1. CaThV2O8 (I-4m2, #119): ML-r²SCAN shifted to the HSE06 gap Abbe number 27.3